At the ML-HSE06 level, C3H7ClN8 (C2/c) shows an estimated band gap of 4.92 eV. At the ML-DD-RSH-CAM with spin-orbit coupling level, Sc4Zr3O12 (P1) shows an estimated band gap of 6.91 eV. At the ML-HSE06 level, CaAc2H8 (Immm) shows an estimated band gap of 2.40 eV. According to ML-HSE06, Be3Au4Sn4 (P21/c) has an estimated band gap of 0.00 eV. According to ML-GW (G0W0@r2SCAN), RbNb3O6(TeO3)2 (P-1) has an estimated band gap of 4.52 eV. According to ML-HSE06, CsRhGeSeS3 (R-3) has an estimated band gap of 2.27 eV. At the ML-G0W0 with spin-orbit coupling level, Dy9V2Cu2H11S10 (P213) (remark: 4f levels left out) shows an estimated band gap of 1.65 eV. At the ML-HSE06 level, SrHfSnS4 (Pnma) shows an estimated band gap of 1.47 eV. According to ML-HSE06, BaLuSi4N7 (P63mc) has an estimated band gap of 4.26 eV. According to ML-HSE06, Sn3CrTe6 (R3) has an estimated band gap of 0.00 eV. According to ML-HSE06, Ba9Ca17PdO27 (P3m1) has an estimated band gap of 2.76 eV. According to ML-HSE06, K3BiV2Se8 (P212121) has an estimated band gap of 1.76 eV.